## Na2BiSbO4 (space group P21/c, monoclinic)
ML-r²SCAN results
remark: without LO-TO splitting
highest phonon wavenumber at q = 0 (without LO–TO splitting): 674 cm-1

## V2Ni4Sn3PSe14 (space group I4mm, tetragonal)
ML-r²SCAN+rVV10 results
remark: without LO-TO splitting
highest phonon wavenumber at q = 0 (without LO–TO splitting): 395 cm-1

## K20Ba2Ag4Bi3Sb5Au6 (space group P21/c, monoclinic)
ML-r²SCAN+rVV10 results
remark: without LO-TO splitting
highest phonon wavenumber at q = 0 (without LO–TO splitting): 209 cm-1

## RaFeTeO6 (space group P312, trigonal)
ML-r²SCAN+U results
remark: without LO-TO splitting
highest phonon wavenumber at q = 0 (without LO–TO splitting): 684 cm-1